These calculated values have been blurred a little, so none is exact.

The table lists the approximate hybrid DFT (HSE06) Eb (neutral pair from neutral constituents, isolated defects minus complex) for Be on In's site next to C on P's site in zinc-blende InP (F-43m) as about 0.05 eV.
Evaluating the work of separation W_sep for a Zr9S2 (110) (I41/amd)/NiSi2 (110) (Fm-3m) junction with approximate r2SCAN+rVV10 gives 4.29 J m⁻².
Next is Mg in place of Al or Ga at the interface of AlN on GaN(0001) (2.85×10¹⁴ per cm²), where approximate hybrid DFT (HSE06) puts the E(solute at interface) − E(solute in bulk GaN) at about -0.1 eV.
Density functional theory with approximate hybrid DFT (HSE06) puts the migration energy (Em) for three-dimensional transport for palladium hopping between interstitial positions in diamond-cubic elemental silicon (Fd-3m, net charge 0) at 0.06 eV.
In the approximate DFT (r2SCAN) description of Sc_Ga or Sc_In at the In0.25Ga0.75As/GaAs(001) interface (1.56×10¹⁴ cm⁻²), the E(solute at interface) − E(solute in bulk In0.25Ga0.75As) is 0.12 eV.
Q: What is the approximate DFT (r2SCAN) lowest total energy found for defects 4.91 Å apart minus that of the nearest pair in the +1 charge state for an oxygen vacancy defect adjacent to substitutional gallium on the zirconium site (VO–GaZr) in m-zirconium oxide? A: 0.61 eV.
